Machine-learning estimates, not calculations

Sr at a site normally held by Ga next to an interstitial K atom in wurtzite GaN (P63mc) was studied in estimated HSE06, where its binding energy (attraction positive) for Sr_Ga(-1) + K_i(+1) → Sr_Ga–K_i(0) equals 0.65 eV.
Interstitial H and substitutional Ge on the Si site side by side in 4H-SiC was studied in ML-estimated HSE06, where its binding energy of the pair in charge state -1 equals -0.02 eV.
Substitutional F on the As site as a nearest neighbour of N at a site normally held by As in cubic GaAs was studied in ML-predicted HSE06, where its binding energy (positive if they attract) (F_As(+2) + N_As(0) → F_As–N_As(+2)) equals 0.31 eV.
Within estimated HSE06, the C_O-S_O complex in monoclinic ZrO2 is found to have a reaction energy gain for C_O(+4) + S_O(0) → C_O–S_O(+4) of 1.13 eV.
The V_O defect paired with one Cu atom in an interstitial position at nearest-neighbour distance in monoclinic HfO2 was studied in ML-HSE06, where its binding energy (positive if they attract) (v_O(0) + Cu_i(-1) → v_O–Cu_i(-1)) equals 1.49 eV.
Interstitial vanadium paired with interstitial Ni in diamond cubic Si (Fd-3m) was studied in ML-estimated HSE06, where its complex binding energy for Niᵢ× + vanadiumᵢ• → (Niᵢ-vanadiumᵢ)• (> 0 is attractive) equals 0.33 eV.
Si occupying one Al site in the first coordination shell of a single Cl interstitial in α-Al2O3 (R-3c) was studied in estimated HSE06, where its complex binding energy with E_F at the conduction band's bottom equals 0.42 eV.
The H_i defect paired with the K_B substitutional defect at nearest-neighbour distance in c-BN was studied in ML-HSE06, where its binding energy (positive if they attract) (between neutral defects) equals 5.16 eV.
Within ML-estimated HSE06, the nearest-neighbour configuration of a vacant N site and a single Mn atom replacing Si in orthorhombic Si2N2O is found to have a pair binding energy (Mn_Si(+1) + v_N(+1) → Mn_Si–v_N(+2)) of 0.97 eV.
Within ML-HSE06, Be on Si's site next to Ge on Si's site in quartz (SiO2) (P3221) is found to have a fixed-charge binding energy for Be_Si(0) + Ge_Si(0) → Be_Si–Ge_Si(0) of 0.27 eV.
The Ca_In-Sn_In pair in bixbyite In2O3 was studied in estimated HSE06, where its binding energy (positive if they attract) (Ca_In(0) + Sn_In(+1) → Ca_In–Sn_In(+1)) equals 0.22 eV.
Within ML-predicted HSE06, the nearest-neighbour configuration of Ti on the Ga sublattice and interstitial F in monoclinic Ga2O3 is found to have a charge-conserving binding energy for Ti_Ga(+1) + F_i(0) → Ti_Ga–F_i(+1) of 0.25 eV.
Cl on O's site next to interstitial Co in wurtzite BeO (P63mc) was studied in ML-HSE06, where its binding energy of the complex formed via Cl_O(+1) + Co_i(+1) → Cl_O–Co_i(+2) equals -0.67 eV.
Within ML-HSE06, the In_Al substitutional defect with interstitial H as its nearest neighbour in 2H-AlN is found to have an energy released by the reaction In_Al(0) + H_i(-1) → In_Al–H_i(-1) of 0.19 eV.
Within estimated HSE06, the Sc-on-Mo substitution directly beside the Sc-on-Mo substitution in molybdenite (MoS2) (P63/mmc) is found to have a binding energy when E_F lies at the conduction band's bottom of -1.48 eV.
Ga in place of one P atom beside a Be atom occupying an In site in zinc-blende InP (F-43m) was studied in ML-predicted HSE06, where its binding energy (positive if they attract) (Be_In(-1) + Ga_P(+4) → Be_In–Ga_P(+3)) equals 1.99 eV.